# Properties predicted by machine learning for real and hypothetical materials

[ML-r²SCAN+rVV10 with HSE06 band edges] Li9Ho3MgGeP8 (P-3m1), titanium at the lithium position, in the growth limit that most favours this defect (remark: further charges may be stable): formation energy with Fermi level in mid gap = 0.9 eV